# Learned estimates of DFT results for possibly hypothetical materials (not calculations)

[ML-r²SCAN] amorphous Si0.05As0.16Se0.79 (remark: a learned potential made the glass): static dielectric constant = 8.8
[ML-r²SCAN] AlMg2NaTe4 (I-42m): electronic permittivity by r2SCAN = 5.10
[ML-r2SCAN+D3] amorphous Ge0.28S0.72 (remark: a learned potential made the glass): formation energy = -0.22 eV/atom
[ML-r²SCAN] Mg2CaCdO4 (I-42m): hole mass = 2.44 m_e
[ML-HSE] Ba2Si (Pnma), (101) surface plane, from the bulk band edges: ionization potential = 2.27 eV
[ML-r2SCAN+rVV10] amorphous Bi0.39Ge0.24Sb0.37 (remark: a learned potential made the glass): density = 6.89 g/cm³
[ML-r²SCAN] amorphous In0.53Zr0.47 (remark: a learned potential made the glass): density = 7.22 g/cm³
[ML-r2SCAN, quasi-harmonic to first order] Pa2C2As (C2/c): mean linear thermal expansion at 300 K by r2SCAN = 6.5 10⁻⁶/K
[ML-r²SCAN] PdHfP (Pnma), (101) surface plane: work function = 4.13 eV
[an ML model of a dielectric-dependent hybrid + SOC] interface of β-Ga1.75In0.25O3 with β-AlGaO3, coherently strained to (−201)-oriented β-In0.25Ga1.75O3 (remark: this method failed a lab check): electron barrier from the first layer into the second = 0.79 eV
[ML-r2SCAN+rVV10] amorphous HfBaOxNy (Hf:Ba = 90:10, O:N = 59:41) (remark: a learned potential made the glass): density = 9.35 g/cm³
[ML-r²SCAN] Y7Hf8ScSb8O48 (P-1), temperature: 300: mean lattice thermal conductivity with one isotope of each element at 300 K by the Boltzmann equation in r2SCAN = 4.5 W/(m K)